Estimates for ideal, clean interfaces

Q: What does surrogate r2SCAN+rVV10 give for tetragonal zinc gallium telluride (100)/sulvanite-type copper tantalum telluride (100)?
A: The work of separation is 0.44 J/m².